Estimated by a model fitted to DFT

ML-r2SCAN+rVV10 predicts that Ag(111) on YAlO3(100) (orthorhombic perovskite structure) (remark: this method failed a lab check: a work of adhesion's change between two substrates) has a work of separation of 0.9 J/m².
ML-r2SCAN+rVV10 gives a CuAu3(111) [Pm-3m]/ZrRu(100) [Pm-3m] junction a work of separation of 3.64 J/m².
ML-r2SCAN+rVV10 predicts that a Te2O5(001) [P2_1]/Ba3P2O8(0001) [R-3m] junction has a work of separation of 0.32 J/m².
ML-r2SCAN+rVV10 gives a FeRh(111) [Pm-3m]/HfO2(001) [P4_2/nmc] junction (remark: this method failed a lab check: work of separation) a work of separation of 1.7 J/m².
ML-r2SCAN+rVV10 gives an Ir4Si5(001) [P2_1/m]/Pd3P2S8(0001) [P-3m1] junction (remark: this method failed a lab check: work of separation) a work of separation of 0.84 J/m².
ML-r2SCAN+rVV10 gives a TiN(100) [Fm-3m]/Co2MnGe(100) [Fm-3m] junction a work of separation of 3.16 J/m².
ML-r2SCAN+rVV10 gives Y(0001) on a TaN(11−20) (ε-TaN type) substrate (remark: this method has passed no lab check, and failed one on pairs that react) a work of separation of 3.42 J/m².
ML-r2SCAN+rVV10 gives an YbIn(110) [Pm-3m]/Bi4Se3(0001) [R-3m] junction a work of separation of 1.1 J/m².
ML-r2SCAN+rVV10 predicts that a SiO2(01-11) [P3_221]/Li2CN2(101) [I4/mmm] junction has a work of separation of 1.42 J/m².
ML-r2SCAN+rVV10 predicts that a ScSi(010) [Cmcm]/ZrSi2(021) [Cmcm] junction has a work of separation of 2.14 J/m².
ML-r2SCAN+rVV10 gives a ScPt3(100) [Pm-3m]/NdCd(110) [Pm-3m] junction a work of separation of 3.66 J/m².
ML-r2SCAN+rVV10 predicts that an Al(111) [Fm-3m]/W2B(101) [I4/mcm] junction has a work of separation of 3.99 J/m².
ML-r2SCAN+rVV10 predicts that Fm-3m Au(111) on R-3m RbHoO2(0001) (remark: this method failed a lab check: work of separation) has a work of separation of 0.51 J/m².
ML-r2SCAN+rVV10 predicts that a Fe(100) [Im-3m]/LaNi2(110) [Fd-3m] junction has a work of separation of 3.22 J/m².
ML-r2SCAN+rVV10 gives P-4m2 InGaAs2(100) [zincblende (110)] on P42/nmc HgI2(001) a work of separation of 0.21 J/m².
ML-r2SCAN+rVV10 predicts that a GaP(100) [F-43m]/Bi2SiO5(110) [Cmc2_1] junction has a work of separation of 1.39 J/m².